About these data: all values are estimated by a machine-learned model of the named method and are neither calculated nor measured. Some random noise has been added.

Property: pairwise binding energy; system: Ca on the Ge sublattice immediately neighbouring one Sc atom in place of a host Si atom in SiGe (remark: all defects neutral); surrogate HSE06 value: 2.3 eV.
System: the SiP2V cluster in Ge; functional: surrogate HSE06; total complex binding energy (summed formation energies of the neutral constituents minus that of the neutral cluster): 2.9 eV.
Next is the first-neighbour pair formed by interstitial Pt and substitutional Ba in Ge (remark: all defects neutral), where surrogate HSE06 puts the pair binding energy at 2.0 eV.
Result for a pair of adjacent defects in SiGe, ordered as zinc blende (the real alloy is random) comprising substitutional Ga on the Ge site and the Hf interstitial, surrogate HSE06 level, complex binding energy (sum of the two neutral formation energies minus that of the neutral pair): 1.84 eV.
Using surrogate HSE06, we find that the trapping energy (energy released when the neutral cluster binds one more neutral interstitial) for an extra Mn atom between lattice sites added to a dopant-vacancy complex of composition Te3V in silicon is 0.8 eV.
The surrogate HSE06 value of the defect binding energy (pair and separate parts all uncharged, positive means bound) for Ga on the Ge sublattice and Ag on a host lattice site on neighbouring sites in Ge (Fd-3m) is 0.41 eV.
The interstitial detachment energy (cost of moving the added interstitial far from the cluster, all species neutral) for the defect in Ge made by adding an extra Li atom between lattice sites to the vacancy-centred Si3V cluster, according to surrogate HSE06, is about 1.5 eV.
For the total binding energy (energy released on assembling the neutral cluster from isolated neutral defects) for a vacancy with one Te and three Mg on neighbouring lattice sites in Si, the surrogate HSE06 value is 7.45 eV.
System: B on the Si sublattice in the first coordination shell of interstitial Al in Si (Fd-3m); functional: surrogate HSE06; neutral binding energy (referenced to the two isolated neutral defects, positive if pairing is favoured): about 1.6 eV.
For Hf substituting for Ge and a substitutional Te atom in adjacent positions in the germanium lattice, the surrogate HSE06 pair binding strength (energy by which the neutral pair lies below its separate neutral constituents) is 1.0 eV.
For the first-neighbour pair formed by the W_Si substitutional defect and Ag occupying one Ge site in SiGe, we find the surrogate HSE06 neutral-pair binding energy (positive when the pair is more stable than its separate neutral parts) to be 0.45 eV.
Estimated association energy (energy released on pairing, with all species neutral) for Sn on the Si sublattice and the Sr_Ge substitutional defect in adjacent positions in the SiGe (F-43m) lattice (surrogate HSE06): 0.5 eV.
The association energy (energy released on pairing, with all species neutral) that surrogate HSE06 assigns to the first-neighbour pair formed by a single Nb atom replacing Ge and a substitutional Re atom in germanium is 2.1 eV.
According to surrogate HSE06, the incremental binding energy (separate cluster and interstitial minus the combined complex, all neutral) for the W_i defect attached to a single SeV defect in germanium equals about 2.48 eV.
Here the binding energy (separated minus paired, all defects neutral) for substitutional Cr directly beside Na on a host lattice site in Ge (Fd-3m) is given by surrogate HSE06 as 1.3 eV.
If you need the cumulative binding energy for the dopant-decorated vacancy Bi3V in Ge (Fd-3m) (remark: all defects neutral), surrogate HSE06 gives 4.8 eV.
The surrogate HSE06 prediction for the pairing energy (isolated neutral defects minus neutral pair, positive if bound) of a defect pair in SiGe, ordered as zinc blende (the real alloy is random) with the F-on-Si substitution next to interstitial B is 4.40 eV.
